barium scandium boride (BaScB12) [Pmmn], (001) face
functional: ML-PBEsol
WF: 3.39 eV

MoS2 monolayer contacted by Rh(100)
functional: ML-r²SCAN+rVV10
unrelaxed work of adhesion: 1.91 J m-2

amorphous Ge30Al22Sb19Te29
functional: ML-r²SCAN with HSE06's shift
remark: a learned potential made the glass; this method failed a lab check
estimated Tauc bandgap Eg: 0.70 eV

IrTe2/Si(110) Schottky junction
functional: ML-r2SCAN
interfacial energy σ: 0.29 J m-2

Ti3Ir on Si(001), with segregated Y
functional: ML-r2SCAN
interfacial energy σ: -0.07 J m-2

vanadium copper phosphide (VCu3P2) [Cm]
functional: ML-r2SCAN
G: 52 GPa

Rb3UTe4 [P2/c]
functional: ML-r²SCAN+rVV10
average electron effective mass: 6.5 m_e

Co75B20Hf5 metallic glass
functional: ML-r2SCAN
remark: a learned potential made the glass; the modulus is about 15% above a fully relaxed glass's
E: 178 GPa

interface of InGaAs (87.5% In) with InAlAs (43.75% In), pseudomorphic on Zn0.375Cd0.625Se(001)
functional: ML-HSE06 + SOC
remark: this method failed a lab check
valence band discontinuity ΔEv (positive if higher in In0.875Ga0.125As): 0.36 eV

interface of SrHf0.5Ti0.5O3 with KNbO3, pseudomorphic on SrSnO3(001)
functional: an ML model of a dielectric-dependent hybrid + SOC
remark: this method failed a lab check
conduction band discontinuity ΔEc (positive if higher in KNbO3): -1.50 eV

a-Ta0.54Hf0.37Zr0.09O1.21N0.71
functional: ML-r²SCAN with HSE06's shift
remark: a learned potential made the glass; this method failed a lab check
estimated Tauc bandgap Eg: 3.32 eV

MoSi2N4 monolayer contacted by Ir(100)
functional: ML-r²SCAN+rVV10 with HSE06 band edges
remark: this method failed a lab check
ΦBn: 1.28 eV

amorphous SiO2/HfO2 with an oxide layer of 75% Ti and 25% Ge
functional: ML-r2SCAN
remark: a learned potential made the glass; this method failed a lab check; the HfO2 is largely crystalline
threshold-voltage change (ΔVTH): -0.081 V

PbI2 monolayer contacted by Cu(111)
functional: ML-r²SCAN+rVV10
unrelaxed work of adhesion: 0.42 J m-2

Pd5S4 [P21/c], neutral S vacancy, S-rich
functional: ML-r2SCAN
formation enthalpy: 1.97 eV

Bi(0001) on MgF2(100) (rutile structure)
functional: ML-r²SCAN+rVV10
remark: this method failed a lab check
work of separation: 0.19 J m-2